compound & method & remark & electron injection barrier [eV] \\
\hline
single-layer WSi$_{2}$N$_{4}$/In(001) & ML-r2SCAN+rVV10 with HSE06 band edges & this method failed a lab check & 0.88 \\